Estimated by a model fitted to DFT

{"compound": "diamond (C)", "system": "complex formed by selenium at a substitutional site and gold at a substitutional site", "method": "surrogate HSE06", "binding energy (positive if they attract) (between neutral defects) [eV]": 6.13}
{"compound": "rhombohedral LaAlO3", "space_group": "R-3c", "system": "Mo on La's site next to N on O's site", "method": "surrogate HSE06", "remark": "shallow levels aren't counted", "transition level above valence band (0/-1) [eV]": 3.72}
{"compound": "α-Al2O3", "space_group": "R-3c", "system": "As on Al's site next to Li on Al's site", "method": "ML-estimated HSE06", "binding energy (positive if they attract) (between neutral defects) [eV]": 7.07}
{"compound": "monoclinic O₂Zr", "space_group": "P2₁/c", "system": "vacancy-mediated arsenic diffusion on the oxygen sublattice, +1 charge state", "method": "ML-predicted r2SCAN", "migration barrier [eV]": 2.58}